Rough figures, taken from calculations and perturbed at random

Compound, Space group, System, Functional, Remark, Result
monoclinic ZrO2, -, N atom occupying an O lattice site complexed with a Si atom occupying a Zr lattice site (N(O)–Si(Zr)), approximate HSE06, some electrons of Si_Zr(-2) may be the host's own, binding energy (positive if they attract) (Fermi level at the conduction band's bottom) -0.51 eV
tetragonal TiSrO3, I4/mcm, La atom occupying a Sr lattice site complexed with a missing Ti atom (La(Sr)–v(Ti)), approximate HSE06, "sensitive to the host's soft mode; the perfect host can distort, which the reference lacks; the host may rearrange around La_Sr–v_Ti(+1); La_Sr–v_Ti can rearrange into a lower defect; the host may rearrange around v_Ti(0); v_Ti can rearrange into a lower defect", binding energy (positive if they attract) (La_Sr(+1) + v_Ti(0) → La_Sr–v_Ti(+1)) -0.2 eV
wurtzite ZnO, P63mc, Ga on Zn's site next to Sn on Zn's site, approximate HSE06, -, binding energy (positive if they attract) (Ga_Zn(+1) + Sn_Zn(+2) → Ga_Zn–Sn_Zn(+3)) -0.88 eV
β-Ga2O3, -, Li atom occupying a Ga lattice site complexed with an interstitial Li atom (Li(Ga)–Li(i)), approximate HSE06, the host may rearrange around Li_Ga–Li_i(+2), binding energy (positive if they attract) (Fermi level at the host's own trapped hole's level) 0.01 eV